Rough figures, taken from calculations and perturbed at random

[approximate HSE06] Ge-I, nearest-neighbour configuration of interstitial H and a vacancy left by a missing Ge atom: transition level above valence band (0/-1) = -0.12 eV
[approximate HSE06] bixbyite In2O3 (Ia-3), complex of the N-on-O substitution and the F interstitial at nearest-neighbour separation (remark: N_O–F_i(0) can rearrange into a lower defect; the host may rearrange around N_O–F_i(0); N_O–F_i can rearrange into a lower defect): position of the 0/-1 level above the VBM = 2.27 eV
[approximate HSE06] hexagonal La2O3 (P-3m1), Hf_La-V_O pair: ε(+2/+1) referenced to the valence band edge = 4.76 eV
[approximate HSE06] wurtzite AlN, B on Al's site next to C on N's site: ε(0/-1) above the valence band maximum = 1.98 eV